Estimates, from a fitted model

For each compound: ML-estimated band gap [eV]; ML-estimated high-frequency dielectric constant
Cs<sub>2</sub>Hg<sub>2</sub>PdCl<sub>8</sub> is 2.5 3.24
Cs<sub>0.92</sub>Rb<sub>0.08</sub>InSe<sub>2</sub> is 2.7 4.46
EuAg<sub>2</sub>GeSe<sub>4</sub> is 1.8 7.8
Te<sub>2</sub>AgCl is 1.3 9.3
Na₂PtCl₆ is 2.0 3.20
K<sub>3</sub>Al<sub>3</sub>Sn<sub>7</sub>Se<sub>20</sub> is 2.0 6.0
TeAgBiS is 0.31 17.9
Rb9NdGa10Sb2As12 is 0.9 8.3
Rb<sub>0.07</sub>K<sub>0.93</sub>AsSe<sub>2</sub> is 1.8 5.6
Ba<sub>0.94</sub>Mg<sub>0.06</sub>F<sub>2</sub> is 10.2 2.18
NaTi<sub>2</sub>F<sub>7</sub> (P2/m) is 5.5 2.03
Al<sub>0.09</sub>Cd<sub>0.91</sub>Sb<sub>0.1</sub>Te<sub>0.9</sub> is 1.3 7.8
Ag<sub>2</sub>ZnSn<sub>0.48</sub>Ge<sub>0.52</sub>S<sub>4</sub> is 2.2 6.0
Al<sub>2</sub>ZnSe<sub>2</sub>O<sub>2</sub> is 3.7 4.22
Sn<sub>0.93</sub>In<sub>0.07</sub>S is 1.1 13.1
Sr2Mg0.95Zn0.05MoO6 is 2.7 4.43